Neural-network predictions (not calculations).

1. TlKSe (Pnma): ML-r2SCAN + SOC conduction-band spin splitting 0.0 meV
2. K2NiPt2O6 (C2/m): ML-r2SCAN + SOC conduction-band spin splitting 0.0 meV
3. CsAgF2 (#12): ML-r2SCAN + SOC conduction-band spin splitting 0.0 meV
4. Ba2Sr2BeO5 (#85): ML-r2SCAN + SOC conduction-band spin splitting 0.0 meV
5. Sr3SiSn2P6O24 (#15): ML-r2SCAN + SOC conduction-band spin splitting 0.0 meV
6. AcF(CF3) (#59): ML-r2SCAN + SOC conduction-band spin splitting 0.0 meV
7. ZnNaAsS4 (#82): ML-r2SCAN + SOC conduction-band spin splitting 0.1 meV
8. BaMg6O(AsO4)4 (#166): ML-r2SCAN + SOC conduction-band spin splitting 0.0 meV